Estimates, from a fitted model

For each compound: ML-estimated highest optical phonon frequency [THz]; ML-estimated enthalpy of formation [eV/atom]; ML-estimated volume per atom V₀ [Å³]
PrOF | 13 -4.2 15.18
Ba2YPO6 | 27 -3.4 13.97
Mn2YSbO6 | 21 -2.5 12.09
Ta2CoS5 | 13 -1.0 18.69
K3Nb2Ag3Se8 | 8.9 -0.8 28.8
Ca3ZnP2O9 (space group #164) | 34 -3.0 12.13
IF | 12 -0.9 25.2
Sr5B3IO9 | 41 -3.0 15.48